Neither calculated nor measured, every value below is a machine-learned model's estimate of what the named method would find. Some random noise has been added.

This section concerns P on Ge's site next to interstitial C in zinc-blende SiGe (F-43m, an ordered alloy), whose binding energy (positive if they attract) (between neutral defects) in ML-estimated HSE06 hybrid DFT is 1.8 eV.
The predicted dopant segregation energy for Cr at an interstitial site where Er₅Si₃ meets silicon(111) (remark: an idealized interface), using ML-estimated r2SCAN meta-GGA, is -2.04 eV.
As for a layer of platinum(111) on a substrate of ceria(111) with S at 6.7 atoms per nm² sandwiched between them (remark: not checked against measurements), the relaxed interfacial work of separation with ML-estimated r2SCAN meta-GGA comes out at about 0.08 J m⁻².
The ML-estimated r2SCAN meta-GGA result for the segregation energy (dopant energy at the best interface site minus that inside the semiconductor) of the BeAu (relaxed from COD 1510595)/silicon(001) heterointerface hosting a single In atom replacing Si (remark: an idealized interface) is -1.6 eV.
With exchange and correlation described by ML-estimated r2SCAN meta-GGA, the bulk-to-interface transfer energy (dopant energy at the best interface site minus that in the semiconductor) for the Mo interstitial at the interface of silicon(111) with an overlayer of copper (remark: an idealized interface) is -1.02 eV.
The short answer is that the ML-estimated HSE06 hybrid DFT full dissociation energy (cost of separating the cluster into a vacancy and individual dopants, all neutral) for a single In2Mg2V defect in diamond cubic Si (Fd-3m) is 6.7 eV.
Note on In occupying one Si site at the plane of contact between aluminum (fcc) and silicon(110) (remark: an idealized interface): interfacial segregation energy with ML-estimated r2SCAN meta-GGA is -0.96 eV.
System: a single In2Mg2V defect in diamond cubic Si (Fd-3m); functional: ML-estimated HSE06 hybrid DFT; total association energy (energy released when the vacancy and all dopants come together, all species neutral): about 7.06 eV.
